compound & symmetry & functional & photovoltaic efficiency limit of a 0.5 μm film from direct optical transitions [%] \\
\hline
MgSbO2Br & C2/m & ML-r2SCAN+rVV10 shifted to the HSE06 gap & 0.0 \\